Estimates, from a fitted model

Columns: ML-estimated Debye temperature [kelvin]; ML-estimated thermal conductivity λ [W/(m K)]
ZrW₁.₉₆Mo₀.₀₄O₈ 320, 3.98
Ga1 Ir1 La1 200, 8.3
O1 Rh1 390, 34.1
Pt3 Sn2 (P6₃/mmc) 230, 22.8
Nb₂V₁.₆Si₂.₄ 550, 17.4
Cr₀.₁₈Fe₀.₈₂ (Im3̄m) 460, 24.8
C8 N3 Ti12 920, 42.1
B2 Mo3 600, 40.5
Ba2 Mn1 Pt2 150, 2.13
Hg2 I4 Mn1 95, 0.461
Cs8 Ga44 240, 14.4
Cs2NiP2 160, 1.26
Ba3 Te4 160, 0.81
Er1 In5 Ir1 240, 42.6
Be33 Gd4 Pt16 360, 21.1
LaAuGa2 (P4/nmm) 250, 14.4